None of the values below was calculated or measured; each is a machine-learned estimate of what the named method would yield. Some random noise has been added.

The estimated r²SCAN data give the segregation energy per dopant atom for a single Al interstitial at the HfO₂/Si(001) interface (remark: an idealized interface; a learned potential made the glass) as -5.49 eV.
Estimated r²SCAN puts the energy of segregation (dopant at the optimal interface site minus dopant in the semiconductor) for the Cr₃Si/Si(110) interface with an extra B atom between lattice sites (remark: an idealized interface) at -4.4 eV.
For substitutional N on the Si site at the plane of contact between V₃Pd and Si(110) (remark: an idealized interface), the best-site segregation energy (interface minus semiconductor interior) expected from estimated r²SCAN is -2.42 eV.
The estimated r²SCAN prediction for the segregation energy of a substitutional Al atom at the Ni₂Si (Co2Si type)/SiGe(110) interface (remark: an idealized interface) is -1.15 eV.
For B substituting for Si at the interface of RuZn₃ on Si(001) (remark: an idealized interface), estimated r²SCAN gives the best-site segregation energy as -0.7 eV.
The short answer is that the estimated r²SCAN segregation energy per dopant atom for the N_Si substitutional defect at the buried interface of Al₂Hf₂O₇-covered Si(001) (remark: an idealized interface; a learned potential made the glass) is about -2.3 eV.
Evaluating the dopant segregation energy (positive if the dopant prefers the semiconductor interior to every interface site) for Ag at an interstitial site sitting between the Sn film and the Si(110) surface (remark: an idealized interface) with estimated r²SCAN gives -2.3 eV.
The bulk-to-interface segregation energy for the ScPd₃/Si(001) heterointerface hosting an interstitial B atom (remark: an idealized interface), according to estimated r²SCAN, is -2.3 eV.
The predicted energy of segregation (dopant at the optimal interface site minus dopant in the semiconductor) for Sb substituting for Ge at the interface of Ge(001) with an overlayer of Zr₀.₂Ti₀.₈O₂ (remark: an idealized interface; a learned potential made the glass), using estimated r²SCAN, is -0.1 eV.
We report the estimated r²SCAN solute segregation energy (energy with the dopant at its preferred interface site less that with it in the semiconductor) for a substitutional Mg atom at the Hf (hcp)/SiGe(001) interface (remark: an idealized interface) as -2.7 eV.
With the estimated r²SCAN functional, the bulk-to-interface segregation energy for B occupying one Ge site placed at the YIn-on-Ge(110) interface (remark: an idealized interface) works out to -0.6 eV.
The estimated r²SCAN number for the interfacial segregation energy of an extra Pd atom between lattice sites sitting between the NbAl₃ (D022) film and the Si(111) surface (remark: an idealized interface) is -2.12 eV.
Estimated dopant segregation energy (best interface site relative to the semiconductor interior, negative if the interface is preferred) for the Pd interstitial placed at the Ti₂In₅-on-Si(111) interface (remark: an idealized interface) (estimated r²SCAN): -1.4 eV.
